Calculated results with some random noise added

formula; symmetry; system; theory; remark; result
wurtzite AlN; P63mc; nearest-neighbour configuration of the V_Al defect and one Ga atom in place of a host Al atom; approximate HSE06; "Ga_Al–v_Al can rearrange into a lower defect; v_Al can rearrange into a lower defect"; binding energy evaluated at mid-gap 0.27 eV
HfZrO4; Pc; Ti on Hf's site next to Y on Hf's site, an ordered alloy; approximate HSE06; -; energy released by the reaction Ti_Hf(-2) + Y_Hf(-1) → Ti_Hf–Y_Hf(-3) -0.33 eV
wurtzite GaN; -; complex of a F atom occupying a N site and P at a N site; approximate HSE06; -; binding energy (positive if they attract) (F_N(+2) + P_N(0) → F_N–P_N(+2)) -0.05 eV
4H-SiC; -; vacancy left by a missing Si atom directly beside an extra O atom between lattice sites; approximate HSE06; "v_Si–O_i can rearrange into a lower defect; v_Si can rearrange into a lower defect"; pair binding energy at total charge -1 2.4 eV
alpha-Al2O3; R-3c; nearest-neighbour pair of substitutional Hf on the Al site and a vacancy left by a missing Al atom; approximate HSE06; "the host may rearrange around v_Al(+1); v_Al can rearrange into a lower defect"; binding energy (positive if they attract) (Hf_Al(+1) + v_Al(+1) → Hf_Al–v_Al(+2)) 0.35 eV
monoclinic HfO2; P21/c; complex of Al substituting for Hf and S substituting for O at nearest-neighbour separation; approximate HSE06; a level of Al_Hf–S_O may be missing; stabilization energy of the pair in Al_Hf(-1) + S_O(0) → Al_Hf–S_O(-1) 1.53 eV
cubic BN; -; H interstitial beside C on the B site; approximate HSE06; -; energy gain upon C_B(+1) + H_i(0) → C_B–H_i(+1) 1.46 eV
α-quartz SiO2; -; As occupying one Si site directly beside the As-on-Si substitution; approximate HSE06; -; reaction energy gain for As_Si(+1) + As_Si(+1) → As_Si–As_Si(+2) -1.24 eV